Machine-learning estimates, not calculations

1. α-Al$_{2}$O$_{3}$ (space group No. 167), C$_{O}$-Ta$_{Al}$ associate: ML-predicted HSE06 (remark: shallow levels aren't counted) (+8/+6) charge transition level above the VBM 0.58 eV
2. diamond-cubic Ge (space group Fd-3m), Zn on Ge's site next to interstitial vanadium (V, which isn't a vacancy): ML-estimated HSE06 pair binding energy (energy released on pairing) for Zn$_{Ge}$[-2] + vanadium$_{i}$[+2] + h⁺ → (Zn$_{Ge}$–vanadium$_{i}$)[+1] 1.49 eV
3. monoclinic HfO2 (space group P21/c), Al on Hf's site next to interstitial O: ML-HSE06 pair binding energy (energy released on pairing) for Al$_{Hf}$[0] + O$_{i}$[+2] → (Al$_{Hf}$–O$_{i}$)[+2] 1.24 eV
4. HfZrO4 (space group Pc), Na on Hf's site next to Ta on Hf's site, an ordered alloy: ML-estimated HSE06 pair binding energy (energy released on pairing) for Na$_{Hf}$[-3] + Ta$_{Hf}$[-1] → (Na$_{Hf}$–Ta$_{Hf}$)[-4] -0.28 eV
5. monoclinic Ga$_{2}$O$_{3}$, Fe$_{Ga}$-Fe$_{Ga}$ associate: ML-HSE06 pair binding energy (energy released on pairing) for Fe$_{Ga}$[0] + Fe$_{Ga}$[0] → (Fe$_{Ga}$–Fe$_{Ga}$)[0] 0.1 eV
6. zircon-type HfSiO$_{4}$, diffusion of the Te$_{O}$-V$_{O}$ complex, q = -2: surrogate r²SCAN migration barrier 4.65 eV
7. cubic BN, Cl$_{N}$-Sr$_{B}$ associate: surrogate HSE06 pair binding energy (energy released on pairing) for Fermi level in the middle of the gap 2.33 eV
8. bixbyite In$_{2}$O$_{3}$ (space group No. 206), Ca$_{In}$-P$_{In}$ associate: estimated HSE06 pair binding energy (energy released on pairing) for Ca$_{In}$[-1] + P$_{In}$[+2] → (Ca$_{In}$–P$_{In}$)[+1] 1.19 eV
9. CoSi2 (space group Fm-3m), Ga migration by the vacancy mechanism, fluorite-type, on Si's site, paired with a vacancy of Si: ML-r²SCAN migration barrier 1.95 eV
10. monoclinic ZrO$_{2}$, Ba$_{Zr}$-Sb$_{Zr}$ associate: ML-predicted HSE06 (remark: shallow levels aren't counted) (-1/-3) charge transition level above the VBM 3.97 eV
11. 4H-SiC (space group P63mc), As on C's site next to Cl on Si's site: ML-estimated HSE06 (remark: shallow levels aren't counted) (+2/+1) charge transition level above the VBM 1.6 eV
12. hexagonal La2O3 (space group P-3m1), F on O's site next to Mo on La's site: ML-predicted HSE06 (remark: shallow levels aren't counted) (+1/0) charge transition level above the VBM 4.2 eV
13. zinc-blende GaP, F$_{P}$-Nb$_{Ga}$ associate: surrogate HSE06 pair binding energy (energy released on pairing) for F$_{P}$[-1] + Nb$_{Ga}$[0] → (F$_{P}$–Nb$_{Ga}$)[-1] 1.16 eV
14. alpha-quartz SiO$_{2}$ (space group No. 154), Re$_{Si}$-F$_{i}$ associate: estimated HSE06 (remark: shallow levels aren't counted) (0/-1) charge transition level above the VBM 5.53 eV
15. bulk 2H-MoS$_{2}$, interstitial platinum (Pt$_{i}$) diffusion, q = +2: ML-r²SCAN migration barrier 1.19 eV
16. cubic InP (space group No. 216), B$_{In}$-Sc$_{In}$ associate: surrogate HSE06 pair binding energy (energy released on pairing) for Fermi level at the valence band maximum -0.01 eV